IrLu2MnO6 (space group P2_1/c) was studied in ML-hybrid DFT (HSE06), where its predicted band gap equals 1.5 eV.
Within ML-hybrid DFT (HSE06), Na10O16Rb3V3 (space group P1) is found to have a predicted band gap of 4.3 eV.
Within ML-hybrid DFT (HSE06), BrN48W23 (space group P1) is found to have a predicted band gap of 0.2 eV.
AlO6TaTi (space group P4_2nm) was studied in ML-hybrid DFT (HSE06), where its predicted band gap equals 3.6 eV.